Machine-learning estimates for known or invented materials:

P42/mnm IrO2(100) on Pnna GeAsSe(001)
functional: ML-r²SCAN+rVV10
remark: this method failed a lab check
work of separation: 0.79 J/m²

KF (100) covered by Na (100)
functional: ML-r²SCAN+rVV10
remark: this method failed a lab check
work of separation: 0.16 J/m²

Co2FeSi (100) covered by Ta2N (10-10)
functional: ML-r²SCAN+rVV10
remark: this method failed a lab check
work of separation: 4.91 J/m²

ZnAl2O4 (110) covered by TiW (110) [bcc (110)]
functional: ML-r²SCAN+rVV10
remark: this method failed a lab check
work of separation: 2.56 J/m²

Pnma Ru4Si3(001) on Fm-3m CaS(100)
functional: ML-r²SCAN+rVV10
remark: this method failed a lab check
work of separation: 1.14 J/m²

LiPd (0001) covered by CaSnF6 (01-12)
functional: ML-r²SCAN+rVV10
remark: this method failed a lab check
work of separation: 2.29 J/m²

TiC (100) covered by CuCl (110)
functional: ML-r²SCAN+rVV10
remark: this method failed a lab check
work of separation: 0.95 J/m²

P21/m HfTe3(001) on Pm-3n Nb3Pt(100)
functional: ML-r²SCAN+rVV10
remark: this method failed a lab check
work of separation: 1.99 J/m²

Si (100) covered by Mg2Ge (110), fit 2
functional: ML-r²SCAN+rVV10
remark: this method failed a lab check
work of separation: 1.68 J/m²

Fm-3m TaN(100) on F-43m BeSe(110)
functional: ML-r²SCAN+rVV10
remark: this method failed a lab check
work of separation: 0.88 J/m²

Bi4Se3 (0001) covered by TeO2 (100), fit 2
functional: ML-r²SCAN+rVV10
remark: this method failed a lab check
work of separation: 0.25 J/m²

SrS (100) covered by CdBr2 (0001) [4H polytype]
functional: ML-r²SCAN+rVV10
remark: this method failed a lab check
work of separation: 0.25 J/m²